Estimates for ideal, clean interfaces

compound; functional; remark; work of separation [J/m²]
P63/mmc C(0001) on R-3m KNdTe2(0001); estimated r2SCAN+rVV10; this method failed a lab check: work of separation; 0.24
bcc W(111) on a B2 ErMg(111) substrate; estimated r2SCAN+rVV10; -; 3.62
cubic CaTe(100) on a rhombohedral MoS2(0001) substrate; estimated r2SCAN+rVV10; -; 0.3
fcc Pd(100) on a tetragonal Bi2O2Se(112) substrate; estimated r2SCAN+rVV10; this method failed a lab check: work of separation; 1.82